compound; symmetry; system; functional; remark; result
IrAu4Fe5; Immm; -; ML-r²SCAN; -; predicted band gap 0.00 eV
CaAu4Zn6; P-6m2; (0001) facet; ML-r²SCAN; -; work function 3.74 eV
interface of La0.5Bi0.5InO3 with SrTiO3, pseudomorphic on BiAl0.5Y0.5O3(001); -; -; an ML model of a dielectric-dependent hybrid + spin-orbit coupling; this method failed a lab check; hole barrier from the first layer into the second 0.64 eV
interface between In3Pt and a-SiO2; -; -; ML-r²SCAN; "a learned potential made the glass; this method failed a lab check"; effective work function 3.99 eV
Ti11S16; R-3m; -; ML-GGA-PBEsol; -; shear modulus 59 GPa
interface of Cd0.5Zn0.5Te0.375Se0.625 with In0.5Al0.5P, pseudomorphic on GaAs(001); -; -; ML-HSE06 + spin-orbit coupling; this method failed a lab check; hole barrier from the first layer into the second 0.58 eV
ZrTa3V6Mo8; P21/m; -; ML-r²SCAN; -; plasma frequency 5.05 eV
LuAl3C3; P63/mmc; (0001) surface, from the bulk band edges; ML-r²SCAN; -; ionization energy 1.94 eV